ML-DFT-r2SCAN predicts that tetragonal Sr3Ag2In (P4/mmm, No. 123) has a plasma frequency of 4.45 eV.
ML-DFT-r2SCAN predicts that the rhombohedral Pt3Te8(10-10) surface (R-3, No. 148) has a surface energy of 0.31 J/m².
ML-DFT-r2SCAN predicts that amorphous In41Ga38Sn21 oxide (remark: a learned potential made the glass) has a static dielectric constant of 14.3.
ML-r²SCAN+rVV10 predicts that Ir(111) bonded to berlinite-type AlPO4(10−12) (remark: this method failed a lab check) has a work of separation of 0.77 J/m².
ML-r²SCAN+rVV10 predicts that Ag(111) on Y-ended YB2(11−21) (aluminium diboride structure) (remark: this method failed a lab check) has a work of separation of 1.89 J/m².
ML-DFT-r2SCAN predicts that the monoclinic Y4Sc6O15(001) surface (C2/c, No. 15) has an ionization potential of 5.75 eV.
ML-DFT-r2SCAN gives amorphous Ba48Si52 (remark: a learned potential made the glass; the modulus is about 15% above a fully relaxed glass's) a Young's modulus of 31.2 GPa.
ML-r²SCAN+rVV10 predicts that tetragonal MgSnTe2 (I-42d, No. 122) (remark: without LO-TO splitting) has a highest zone-center phonon frequency of 239 cm⁻¹.
ML-r²SCAN+rVV10 gives amorphous Nb54La27Mg19 oxide (remark: a learned potential made the glass) a Young's modulus of 83 GPa.
ML-DFT-r2SCAN gives the orthorhombic SnB2C2(100) surface (Pnnm, No. 58) (from the bulk band edges) an ionization potential of 4.17 eV.
ML-r²SCAN+U, with HSE06's ε∞ predicts that rhombohedral MnNbCl6 (R-3, No. 148) has a static dielectric constant of 8.2.
ML-HSE06 + spin-orbit coupling predicts that the interface of Al0.875Ga0.125Sb with InN grown on InAs(001) (remark: this method failed a lab check) has an electron barrier from the first layer into the second of -1.46 eV.
ML-r²SCAN+rVV10 gives Sn(100) on Mg-ended MgB2(0001) (aluminium diboride structure) (remark: this method failed a lab check) a work of separation of 1.66 J/m².
ML-r²SCAN+rVV10 gives Al3Sc(111) on Si-ended RuSi(111) (caesium chloride structure) (remark: this method failed a lab check) a work of separation of 2.73 J/m².
ML-DFT-r2SCAN predicts that the monoclinic BaNdInO4(001) surface (P2_1/c, No. 14) (remark: 4f levels left out) has an ionization potential of 4.46 eV.
ML-r²SCAN with HSE06 band edges gives a Pd-for-Be substitution in tetragonal ordered BeTe0.75Se0.25 (P-4m2, No. 115) (remark: further charges may be stable) a transition level above valence band (0/-1) of 1.14 eV.
ML-HSE06 + spin-orbit coupling gives the interface of In0.8125Ga0.1875As0.75P0.25 with In0.75Al0.25As0.5P0.5 grown on InP(001) (remark: this method failed a lab check) a hole barrier from the first layer into the second of 0.28 eV.
ML-DFT-HSE06 gives hexagonal SrTiTe2 (P6_3/mmc, No. 194) a predicted band gap of 0.84 eV.
ML-DFT-r2SCAN predicts that the triclinic ordered GeTe0.25S0.75(011) surface (P-1, No. 2) has a surface energy of 0.17 J/m².
ML-DFT-HSE06 predicts that the (0001) surface of Ba3GaN3 (P63/m) (from the bulk band edges) has an ionization potential of 3.23 eV.
ML-r²SCAN+rVV10 gives Pnma Sr2Ge(001) on P63/mmc MoSe2(0001) (remark: this method failed a lab check) a work of separation of 0.61 J/m².
ML-DFT-r2SCAN predicts that glassy SiAlON (36.3 at.% Si, 1.1 at.% Al, 39.4 at.% O and 23.2 at.% N) (remark: a learned potential made the glass) has a predicted gap with tail states of 3.70 eV.
ML-DFT-r2SCAN predicts that monoclinic BaMoO4 (barium molybdate(VI)) (Pm, No. 6) has an electronic permittivity by r2SCAN of 3.37.
ML-DFT-r2SCAN gives AgMgGaO3 (R3m) a predicted band gap of 1.58 eV.